Rough figures, taken from calculations and perturbed at random.

Density functional theory with approximate r²SCAN puts the migration barrier (in all three dimensions) for vacancy-assisted diffusion of substitutional vanadium on Ru sites in Ru (P6$_3$/mmc, hcp) at about 1.80 eV.
The approximate r2SCAN+rVV10 with HSE06 band edges electron barrier for the Mo(100)/1L-MoSe$_2$ junction (remark: the sheet didn't stay whole; this method failed a lab check: a barrier's change between two contacts, against spectra) is 0.91 eV.
Here the top of the highest hop in which the guest moves for vacancy-assisted diffusion of substitutional N on O sites in MgO (Fm-3m, rock-salt, q = +1) is given by approximate r²SCAN as about 2.54 eV.
Estimated hole barrier for a film of BaGe on c-BN(001) (remark: this method failed its lab check) (approximate r2SCAN with HSE06 band edges): about 3.10 eV.
If you need the electron barrier from the first layer into the second for In0.9375Ga0.0625Sb/In0.625Al0.375Sb on In0.875Ga0.125Sb(001), approximate HSE06 + SOC gives 0.26 eV.
The approximate r2SCAN+rVV10 with HSE06 band edges result for the conduction offset (film less substrate) of a Cu$_3$VS$_4$(110) (P-43m)/LaAlO$_3$(110) (Pm-3m) heterostructure is about -1.46 eV.
Next is In substituting for Ge in plane 2 (site 3, 2 Ge and 2 Si neighbors) at the a-Ti$_{0.50}$(Si,Ge)0.50/Si$_{0.5}$Ge$_{0.5}$ interface, sample 3, where approximate r2SCAN (Ansatz, unrelaxed, spin orbit: False) puts the shift of the electron barrier at 0.14 eV.
This section concerns interstitial Mn diffusion in La$_2$O$_3$ (P-3m1, hexagonal, q = +2, unpaired electrons: 5) (remark: The lowest form's or the saddle's largest moves, in the smaller cell and then in HSE06, add up to over 0.8 Å, so HSE06's value is less sure), whose migration barrier (within the (0 0 1) plane) in approximate r²SCAN is about 1.0 eV.
